Sr₃SiNiB₂SeO₈ in No. 160 was studied in ML-r2SCAN, where its zero-point energy equals 82 meV/atom.
Mn2CuP in Cmcm was studied in ML-r2SCAN, where its zero-point energy equals 37.7 meV/atom.
Within ML-r2SCAN, HgPbS₂ in No. 160 is found to have a zero-point energy of 23.2 meV/atom.
Within ML-r2SCAN+U, Al₃InSb₂F₁₈ in No. 2 is found to have a zero-point energy of 58.8 meV/atom.
AmCr3Sn3MoO16 in P3m1 was studied in ML-r2SCAN+U, where its zero-point energy equals 71.6 meV/atom.
Within ML-r2SCAN+U, Cr₈CoNiO₁₆ in No. 6 is found to have a zero-point energy of 76 meV/atom.
Within ML-r2SCAN, BaBe₃O₄ in No. 190 is found to have a zero-point energy of 94 meV/atom.
Within ML-r2SCAN, La₂Pd₃ZnP₄ in No. 115 is found to have a zero-point energy of 31.3 meV/atom.